Formula  Symmetry  Theory  Remark  Result
glassy (SnO2)0.644(In2O3)0.149(ZrO2)0.161(GeO2)0.046  -  ML-r2SCAN  a learned potential made the glass  dielectric constant κ (static) 15.8
VW on amorphous ZrO2  -  ML-r2SCAN  a learned potential made the glass  rigid work of separation 3.54 J/m²
Ga0.9375In0.0625Sb/Ga0.3125Al0.6875Sb heterojunction, coherently strained to (110)-oriented AlSb  -  ML-HSE06 + SOC  this method failed a lab check  valence band offset (In0.0625Ga0.9375Sb relative to Al0.6875Ga0.3125Sb) 0.33 eV
glassy (Nb2O5)0.504(TiO2)0.361(TeO2)0.135  -  ML-r²SCAN with HSE06's shift  a learned potential made the glass; this method failed a lab check  estimated optical gap E_opt from Tauc extrapolation 3.99 eV
PdSb2O6  P-31m  ML-r²SCAN and HSE06  -  static dielectric constant ε0 9.7
Pd(110)/SrO(100), fit 2  -  ML-r²SCAN+rVV10  this method failed a lab check  ideal work of separation (W_sep) 1.35 J/m²
Te5Au2I2Cl2  C2/c  ML-r²SCAN+rVV10  -  effective mass of electrons 0.49 m_e
Pa3Tc2Ge5Cl3O20  P-1  ML-r2SCAN  -  estimated energy band gap 1.59 eV